crystal, theory, remark, static dielectric constant
a-Ge22Si56Sb10Te12, ML-r²SCAN, a learned potential made the glass, 18.4